Rough figures, taken from calculations and perturbed at random

β-Ga2O3 in C2/m, complex of aluminum substituting for gallium and nitrogen at an oxygen site
functional: approximate HSE06
charge-neutral pair binding energy: -0.26 eV

monoclinic HfO2, nearest-neighbor pair of substitutional Sc on the Hf sublattice and In substituting for Hf
functional: approximate HSE06
binding energy (positive if they attract) (In_Hf(0) + Sc_Hf(0) → In_Hf–Sc_Hf(0)): 0.14 eV

rutile TiO2 in P42/mnm, Ga on Ti's site next to Ga on Ti's site
functional: approximate HSE06
remark: sensitive to the host's soft mode; Ga_Ti–Ga_Ti can rearrange into a lower defect
binding energy (positive if they attract) (Fermi level at mid-gap): 0.24 eV